Surrogate-model predictions

We ran surrogate HSE06 on the cadmium–gallium complex (CdW–GaW) in tungstenite (tungsten disulphide) (P6_3/mmc, no. 194) and found that its pairing energy (Cd_W^× + Ga_W^× ⇌ (Cd_W–Ga_W)^×, > 0 is attractive) is 0.68 eV.
We ran ML-HSE06 on the aluminum–oxygen complex (Al_Hf–O_i) in monoclinic hafnium dioxide (P2_1/c, no. 14) and found that its pairing energy (neutral defects, > 0 is attractive) is 1.27 eV.
We ran ML-predicted HSE06 on the phosphorus–sodium complex (P_Si–Na_i) in alpha-quartz silicon dioxide (P3_221, no. 154) and found that its pairing energy (P_Si^• + Na_i^• ⇌ (P_Si–Na_i)^••, > 0 is attractive) is -1.29 eV.
When the magnesium–strontium complex (MgGa–SrGa) in β-gallia (C2/m, no. 12) is calculated with ML-estimated HSE06 (remark: shallow levels aren't counted), the (-1/-2) charge transition level above the VBM is 1.54 eV.
When the calcium–carbon complex (Ca_Y–C_i) in cubic yttrium(III) oxide (Ia-3, no. 206) is calculated with ML-predicted HSE06, the pairing energy (Fermi energy at mid-gap, > 0 is attractive) is 0.76 eV.
When the germanium–vacancy complex (GeSi–VSi) in diamond cubic elemental silicon (Fd-3m, no. 227) is calculated with ML-predicted HSE06 (remark: shallow levels aren't counted), the (+1/0) charge transition level above the VBM is 0.21 eV.
We ran surrogate HSE06 on the scandium–carbon complex (Sc_Ga–C_i) in wurtzite gallium(III) nitride and found that its pairing energy (Fermi energy at mid-gap, > 0 is attractive) is 0.34 eV.
We ran ML-predicted r2SCAN on migration of the scandium interstitial in zircon-type hafnium orthosilicate (q=+1) and found that its migration barrier is 0.24 eV.
We ran ML-estimated HSE06 on Ga on Zn's site next to interstitial Fe in InGaZnO4 (P2/m) (an ordered alloy) and found that its pairing energy (Ga_Zn^• + Fe_i^× ⇌ (Ga_Zn–Fe_i)^•, > 0 is attractive) is 0.08 eV.
We ran ML-predicted r2SCAN on vacancy-mediated fluorine diffusion on the oxygen sublattice in wurtzite beryllia (q=-1) and found that its migration barrier is 5.18 eV.
When the barium–carbon complex (BaAl–CAl) in α-aluminium oxide (R-3c, no. 167) is calculated with surrogate HSE06 (remark: shallow levels aren't counted), the (-4/-6) charge transition level above the VBM is 7.31 eV.
When Zr on La's site next to interstitial vanadium (V, which isn't a vacancy) in rhombohedral LaAlO3 (R-3c) is calculated with ML-predicted HSE06 (remark: shallow levels aren't counted), the (+4/+3) charge transition level above the VBM is 2.24 eV.
When the boron–sodium complex (B_Al–Na_i) in 2H-aluminium nitride is calculated with ML-HSE06 (remark: shallow levels aren't counted), the (+2/+1) charge transition level above the VBM is 0.12 eV.
When the lithium–oxygen complex (LiSi–OC) in β-carborundum is calculated with ML-HSE06, the pairing energy (Li_Si′′ + O_C^•• ⇌ (Li_Si–O_C)^×, > 0 is attractive) is 3.82 eV.
When the scandium–hydrogen complex (Sc_Sn–H_i) in rutile stannic oxide (P4_2/mnm, no. 136) is calculated with estimated HSE06, the pairing energy (Fermi energy at mid-gap, > 0 is attractive) is 0.82 eV.
When Au on Ge's site next to interstitial vanadium (V, which isn't a vacancy) in diamond-cubic Ge (Fd-3m) is calculated with ML-estimated HSE06, the pairing energy (neutral defects, > 0 is attractive) is 1.86 eV.
We ran ML-estimated HSE06 on the carbon–tungsten complex (CO–WLa) in hexagonal lanthanum(III) oxide (P-3m1, no. 164) and found that its pairing energy (C_O^• + W_La^• ⇌ (C_O–W_La)^••, > 0 is attractive) is 2.22 eV.
We ran ML-predicted HSE06 on the vacancy–iron complex (V_N–Fe_i) in beta-trisilicon tetranitride (P6_3/m, no. 176) and found that its pairing energy (neutral defects, > 0 is attractive) is 3.31 eV.
We ran ML-predicted HSE06 on the oxygen–scandium complex (OP–ScIn) in zinc blende indium(III) phosphide (remark: shallow levels aren't counted) and found that its (+1/0) charge transition level above the VBM is 1.15 eV.
When Au migration by the interstitial mechanism in ZrO2 (P21/c) (monoclinic, charge +1) is calculated with estimated r2SCAN, the migration barrier is 2.29 eV.
When the scandium–chlorine complex (Sc_Ti–Cl_i) in rutile titania is calculated with ML-estimated HSE06 (remark: shallow levels aren't counted), the (+2/+1) charge transition level above the VBM is 0.39 eV.
We ran estimated r2SCAN on migration of the hafnium interstitial in orthorhombic yttrium trifluoride (q=+4) and found that its migration barrier is 2.41 eV.
We ran surrogate HSE06 on the rhenium–titanium complex (ReZn–TiZn) in wurtzite zinc(II) oxide (P6_3mc, no. 186) and found that its pairing energy (Fermi energy at the conduction band edge, > 0 is attractive) is -0.3 eV.
When the carbon–phosphorus complex (CSr–PSr) in tetragonal strontium titanium oxide is calculated with ML-predicted HSE06 (remark: shallow levels aren't counted), the (+5/+3) charge transition level below the CBM is 1.61 eV.